# Machine-learning estimates for possibly hypothetical materials (not simulated directly)

a-HfO2 with a crystalline Ti3YN4 metal gate, with 2 interfacial O atoms per nm²; ML-r²SCAN (remark: a learned potential made the glass); work of separation with slabs frozen at the interface geometry 3.4 J m-2
C12H10N4O6 (C2/c); ML-r2SCAN+rVV10; m_h* 7 m_0